Neural-network predictions for real and hypothetical materials.

When β-In0.25Ga1.75O3/β-In0.5Ga1.5O3 on β-Al0.5In0.5GaO3(010) is calculated with an ML model of a dielectric-dependent hybrid+SOC (remark: this method failed a lab check), the hole barrier from the first layer into the second is -0.04 eV.